{"formula": "Ge₀.₃₂Si₀.₀₆Te₀.₅₂Se₀.₁ glass", "xc": "an ML model of a learned potential", "density ρ [g/cm3]": 5.0}